Estimates for ideal, clean interfaces

{"compound": "P63/mmc Cd(10-10) on R3m RbIO3(11-20)", "method": "estimated r2SCAN+rVV10", "remark": "this method failed a lab check: work of separation", "interface separation energy [J/m2]": 0.49}
{"compound": "ZnSe(111)A (F-43m) on top of La3TaO7(110) (Cmcm)", "method": "estimated r2SCAN+rVV10", "interface separation energy [J/m2]": 1.02}
{"compound": "HfTe2(0001) (P-3m1) on top of VIr3(111) (Pm-3m)", "method": "estimated r2SCAN+rVV10", "interface separation energy [J/m2]": 1.16}
{"compound": "P63/mmc Nb2GaC(0001) on Cmc21 Bi2SiO5(100)", "method": "estimated r2SCAN+rVV10", "remark": "this method failed a lab check: work of separation", "interface separation energy [J/m2]": 4.27}